junction between Ba0.5Ca0.5ZrO3 and La0.5Bi0.5In0.5Y0.5O3 on SrZr0.5Hf0.5O3(001) by an ML model of a dielectric-dependent hybrid + SOC (remark: this method failed a lab check) → electron barrier from the first layer into the second -0.2 eV
amorphous P87La7B6 oxide by ML-r²SCAN with HSE06's shift (remark: a learned potential made the glass; this method failed a lab check) → predicted Tauc gap 7.0 eV
NiSO4 (#13), O vacancy migration, ion charge: -2, path: the easiest by ML-HSE06 on a learned potential's paths → migration barrier 1.0 eV
Sr on H-terminated diamond(001) by ML-r²SCAN with HSE06 band edges (remark: this method failed a lab check) → electron barrier 3.4 eV